MgZn2S3 in Cmc21 was studied in ML-HSEsol (remark: without LO-TO splitting), where its top optical phonon equals 364 cm-1. melt-quenched amorphous S0.53Se0.28Ge0.19 was studied in ML-r2SCAN+D3 (remark: a learned potential made the glass), where its estimated gap without tail states equals 2.15 eV.